Estimates for ideal, clean interfaces

estimated r²SCAN+rVV10 gives tetragonal Nb5Te4(110)/hexagonal Cd(10-11) a work of separation of 0.9 J/m².

estimated r²SCAN+rVV10 gives α-Al(100)/tetragonal CuInSe2(103) (remark: this method failed a lab check: work of separation) a work of separation of 1.1 J/m².

estimated r²SCAN+rVV10 predicts that hexagonal Sr(10-11)/orthorhombic MgGeN2(100) (remark: this method failed a lab check: work of separation) has a work of separation of 2.1 J/m².

estimated r²SCAN+rVV10 predicts that I4/mmm TiH2(101) on P21/c HfO2(10-1) (remark: this method failed a lab check: work of separation) has a work of separation of 1.3 J/m².

estimated r²SCAN+rVV10 gives rutile RuO2(110)/orthorhombic MgTe2O5(110) (remark: this method failed a lab check: work of separation) a work of separation of 0.8 J/m².

estimated r²SCAN+rVV10 predicts that rhombohedral RbTmS2(10-11)/rhombohedral KLuS2(10-11) has a work of separation of 1.2 J/m².

estimated r²SCAN+rVV10 gives orthorhombic FeSe2(010)/orthorhombic Si2N2O(110) a work of separation of 1 J/m².

estimated r²SCAN+rVV10 gives rhombohedral ZnSnF6(01-12)/sulvanite-type Cu3VSe4(110) a work of separation of 0.4 J/m².